Estimates for ideal, clean interfaces

Task: estimate the estimated r2SCAN+rVV10 result for CdSe(110) (F-43m) covered by Nb3Sn(110) (Pm-3n) (remark: this method failed a lab check: work of separation).
Answer: work of separation 2.34 J/m²

Task: estimate the estimated r2SCAN+rVV10 result for Fm-3m Ni(111) on Pm-3m ScAl3(100).
Answer: work of separation 4.28 J/m²

Task: estimate the estimated r2SCAN+rVV10 result for CuInSe2(101) (I-42d) covered by ZnTe(110) (F-43m).
Answer: work of separation 0.34 J/m²

Task: estimate the estimated r2SCAN+rVV10 result for I4/mmm TaNi2(001) on I4/mcm Nb5Si3(100).
Answer: work of separation 4.55 J/m²

Q: What does estimated r2SCAN+rVV10 give for Rh(111) on W-ended WC(0001) (tungsten carbide structure) (remark: this method has passed no lab check, and failed one on pairs that react)?
A: The work of separation is 5.76 J/m².

Task: estimate the estimated r2SCAN+rVV10 result for Fm-3m LaS(100) on F-43m AlP(110) (remark: this method failed a lab check: work of separation).
Answer: work of separation 0.9 J/m²

Task: estimate the estimated r2SCAN+rVV10 result for P63/mcm Ti5Si3(0001) on P-3m1 ZrS2(0001) (remark: this method failed a lab check: work of separation).
Answer: work of separation 2.12 J/m²

Task: estimate the estimated r2SCAN+rVV10 result for YbIn(110) (Pm-3m) covered by Sr3SnO(110) (Pm-3m).
Answer: work of separation 1.09 J/m²

Task: estimate the estimated r2SCAN+rVV10 result for P21/m Ir4Si5(001) on P63mc CdBr2(0001) [4H polytype] (remark: this method failed a lab check: work of separation).
Answer: work of separation 0.25 J/m²

Q: What does estimated r2SCAN+rVV10 give for Cr3C2(001) (Pnma) covered by HfB2(11-20) (P6/mmm)?
A: The work of separation is 5.47 J/m².

Task: estimate the estimated r2SCAN+rVV10 result for GeO2(10-10) (P3121) covered by MgWO4(010) (P2/c).
Answer: work of separation 1.49 J/m²

Task: estimate the estimated r2SCAN+rVV10 result for MoP2(021) (Cmc21) covered by TaTe2(20-1) (C2/m).
Answer: work of separation 0.81 J/m²

Q: What does estimated r2SCAN+rVV10 give for Pt(111) bonded to TiAl-terminated Ti3AlN(001) (remark: this method has passed no lab check, and failed one on pairs that react)?
A: The work of separation is 4.99 J/m².

Q: What does estimated r2SCAN+rVV10 give for MoP(10-10) (P-6m2) covered by ZrSi2(010) (Cmcm)?
A: The work of separation is 3.41 J/m².

Task: estimate the estimated r2SCAN+rVV10 result for Pnma IrSi(010) on Pm-3m TaIr3(111).
Answer: work of separation 4.48 J/m²

Q: What does estimated r2SCAN+rVV10 give for CaTi2O4(010) (Cmcm) covered by Ag3Sn(100) (Pmmn)?
A: The work of separation is 1.63 J/m².